Learned estimates of DFT results for real and hypothetical materials (not calculations):

We ran ML-DFT-r2SCAN on an amorphous SiO2/HfO2 gate stack with 75% Ra–25% Ba oxide dipole layer (remark: a learned potential made the glass; this method failed a lab check; the HfO2 is largely crystalline) and found that its threshold shift is -1.224 V.
We ran ML-DFT-r2SCAN on a-SiO2/a-HfO2 (oxide layer: 50% Po + 50% Zr, 10.9×10¹⁴ cations/cm²) (remark: a learned potential made the glass; this method failed a lab check; the HfO2 is largely crystalline) and found that its threshold shift is -0.679 V.
We ran ML-DFT-r2SCAN on an amorphous SiO2–HfO2 dielectric stack incorporating an interlayer of bismuth oxide (remark: a learned potential made the glass; this method failed a lab check; the HfO2 is largely crystalline) and found that its threshold shift is -0.719 V.
We ran ML-DFT-r2SCAN on amorphous SiO2/HfO2 with an oxide layer of 75% Rb and 25% Ca (remark: a learned potential made the glass; this method failed a lab check; the HfO2 is largely crystalline) and found that its threshold shift is -1.921 V.
When amorphous SiO2/HfO2 with an oxide layer of 50% Ga and 50% La is calculated with ML-DFT-r2SCAN (remark: a learned potential made the glass; this method failed a lab check; the HfO2 is largely crystalline), the threshold shift is -0.357 V.
When amorphous SiO2/HfO2 with an oxide layer of 75% Pr and 25% Pb is calculated with ML-DFT-r2SCAN (remark: a learned potential made the glass; this method failed a lab check; the HfO2 is largely crystalline), the threshold shift is -0.717 V.
We ran ML-DFT-r2SCAN on amorphous SiO2/HfO2 with an oxide layer of 50% Li and 50% Hg (remark: a learned potential made the glass; this method failed a lab check; the HfO2 is largely crystalline) and found that its threshold shift is -0.958 V.
We ran ML-DFT-r2SCAN on amorphous SiO2/HfO2 with an oxide layer of 75% Ti and 25% Eu (remark: a learned potential made the glass; this method failed a lab check; the HfO2 is largely crystalline) and found that its threshold shift is -0.143 V.
When a-SiO2/a-HfO2 (oxide layer: 50% P + 50% Mg, 10.9×10¹⁴ cations/cm²) is calculated with ML-DFT-r2SCAN (remark: a learned potential made the glass; this method failed a lab check; the HfO2 is largely crystalline), the threshold shift is -0.331 V.
When an amorphous SiO2/HfO2 gate stack with 75% Tc–25% Ag oxide dipole layer is calculated with ML-DFT-r2SCAN (remark: a learned potential made the glass; this method failed a lab check; the HfO2 is largely crystalline), the threshold shift is -0.436 V.
We ran ML-DFT-r2SCAN on an amorphous SiO2/HfO2 gate stack with 50% Dy–50% Nd oxide dipole layer (remark: a learned potential made the glass; this method failed a lab check; the HfO2 is largely crystalline) and found that its threshold shift is -0.495 V.
We ran ML-DFT-r2SCAN on a-SiO2/a-HfO2 (oxide layer: 50% Ac + 50% Gd, 3.6×10¹⁴ cations/cm²) (remark: a learned potential made the glass; this method failed a lab check; the HfO2 is largely crystalline) and found that its threshold shift is -0.547 V.
We ran ML-DFT-r2SCAN on an amorphous SiO2/HfO2 gate stack with 75% P–25% Lu oxide dipole layer (remark: a learned potential made the glass; this method failed a lab check; the HfO2 is largely crystalline) and found that its threshold shift is -0.378 V.
When amorphous SiO2/HfO2 with an oxide layer of 50% C and 50% Bi is calculated with ML-DFT-r2SCAN (remark: a learned potential made the glass; this method failed a lab check; the HfO2 is largely crystalline), the threshold shift is -0.727 V.
When an amorphous SiO2/HfO2 gate stack with 75% Sc–25% W oxide dipole layer is calculated with ML-DFT-r2SCAN (remark: a learned potential made the glass; this method failed a lab check; the HfO2 is largely crystalline), the threshold shift is -0.123 V.
We ran ML-DFT-r2SCAN on an amorphous SiO2/HfO2 gate stack with 50% Gd–50% Ce oxide dipole layer (remark: a learned potential made the glass; this method failed a lab check; the HfO2 is largely crystalline) and found that its threshold shift is -0.473 V.
When an amorphous SiO2/HfO2 gate stack with 75% B–25% Ra oxide dipole layer is calculated with ML-DFT-r2SCAN (remark: a learned potential made the glass; this method failed a lab check; the HfO2 is largely crystalline), the threshold shift is -0.689 V.
We ran ML-DFT-r2SCAN on an amorphous SiO2/HfO2 gate stack with 50% Tb–50% Zr oxide dipole layer (remark: a learned potential made the glass; this method failed a lab check; the HfO2 is largely crystalline) and found that its threshold shift is -0.247 V.
When an amorphous SiO2/HfO2 gate stack with 75% Ba–25% Tc oxide dipole layer is calculated with ML-DFT-r2SCAN (remark: a learned potential made the glass; this method failed a lab check; the HfO2 is largely crystalline), the threshold shift is -1.055 V.
We ran ML-DFT-r2SCAN on an amorphous SiO2/HfO2 gate stack with 50% Lu–50% Yb oxide dipole layer (remark: a learned potential made the glass; this method failed a lab check; the HfO2 is largely crystalline) and found that its threshold shift is -0.262 V.
We ran ML-DFT-r2SCAN on an amorphous SiO2/HfO2 gate stack with 50% Rb–50% Sc oxide dipole layer (remark: a learned potential made the glass; this method failed a lab check; the HfO2 is largely crystalline) and found that its threshold shift is -1.138 V.
When an amorphous SiO2/HfO2 gate stack with 75% C–25% Be oxide dipole layer is calculated with ML-DFT-r2SCAN (remark: a learned potential made the glass; this method failed a lab check; the HfO2 is largely crystalline), the threshold shift is -0.365 V.
We ran ML-DFT-r2SCAN on an amorphous SiO2/HfO2 gate stack with 75% Zr–25% Ti oxide dipole layer (remark: a learned potential made the glass; this method failed a lab check; the HfO2 is largely crystalline) and found that its threshold shift is -0.063 V.
When an amorphous SiO2/HfO2 gate stack with 75% Bi–25% Mg oxide dipole layer is calculated with ML-DFT-r2SCAN (remark: a learned potential made the glass; this method failed a lab check; the HfO2 is largely crystalline), the threshold shift is -0.658 V.